| Compound | Symmetry | Theory | Poisson ratio |
|---|---|---|---|
| Ta6Ti2In | C2/m | ML-r2SCAN | 0.34 |
| H4Rb2Zn | #62 | ML-r2SCAN | 0.23 |
| HfTiO4 | P2/c | ML-r2SCAN | 0.32 |
| MgNi3Sn4Sr2 | #115 | ML-r2SCAN | 0.30 |
| Ag2C2ScTb | #189 | ML-r2SCAN | 0.30 |
| NiPdYb | #62 | ML-r2SCAN | 0.33 |
| ordered Ba0.75Sr0.25Mg2 | #156 | ML-r2SCAN | 0.24 |
| Ba(H2PO2)2 | C2/c | ML-r2SCAN+rVV10 | 0.31 |
| B4CoY | #55 | ML-r2SCAN | 0.16 |
| Ag3Mg2O6Sb | #151 | ML-r2SCAN | 0.35 |
| PtSi4Ti5Zr | #156 | ML-r2SCAN | 0.27 |
| Nb5Pt2Ti | #115 | ML-r2SCAN | 0.30 |
| MnO6SnY2 | #146 | ML-r2SCAN+U | 0.32 |
| GePd6Sb2 | #189 | ML-r2SCAN | 0.41 |
| AlN4Nb3 | #221 | ML-r2SCAN | 0.34 |
| As3GaLa2Rh4 | #115 | ML-r2SCAN | 0.36 |
| ScV4Ni5 | P4/mmm | ML-r2SCAN | 0.33 |
| CaLa2MoO6 | #1 | ML-r2SCAN+U | 0.33 |
| NS2V4 | #65 | ML-r2SCAN | 0.22 |
| InLaNiSbSn | #129 | ML-r2SCAN | 0.29 |
| CoV5 | #65 | ML-r2SCAN | 0.34 |
| GaO3Ti | #62 | ML-r2SCAN+U | 0.32 |
| AgAu7Zn2 | #139 | ML-r2SCAN | 0.43 |
| S6Sb2Sc | #146 | ML-r2SCAN+rVV10 | 0.29 |